Properties predicted by machine learning for possibly hypothetical materials (not first-principles results)

We ran ML-DFT (r2SCAN) on Mo0.68B0.25Si0.07 metallic glass (remark: a learned potential made the glass) and found that its material density is 8.77 g/cc.

When LiCd2GaS4 (space group Pmn21) is calculated with ML-r²SCAN+rVV10, the isotopically pure average lattice thermal conductivity at 300 K (r2SCAN, BTE) is 5.5 W/mK.

When an Ir(111) coating on CaO(001) is calculated with ML-r²SCAN+rVV10 with HSE06 band edges, the Schottky barrier to the conduction band is 3.26 eV.

We ran ML-HSE06 with spin–orbit coupling on the Ge0.90625Si0.09375/Ge0.6875Si0.3125 interface on a (001) Si0.71875Ge0.28125 substrate (remark: this method failed a lab check) and found that its CBM of the second layer relative to the first layer is -0.09 eV.

When Si on Al's site in K3AlAs2 (space group P-1) is calculated with ML-hybrid DFT (HSE06) (remark: further charges may be stable), the transition level ε(+1/0) measured from the VBM is 1.06 eV.

When the (001) surface of NdIr2Si2 (space group P4/nmm) is calculated with ML-DFT (r2SCAN), the E_surf is 1.79 J/m2.

When Ni3Ta4S16 (space group P4/mmm, No. 123) is calculated with ML-r²SCAN+rVV10, the predicted E_gap is 0.00 eV.

When O on As's site in CdAs2 (space group I4122) is calculated with ML-hybrid DFT (HSE06) (remark: further charges may be stable), the transition level ε(+1/0) measured from the VBM is 0.92 eV.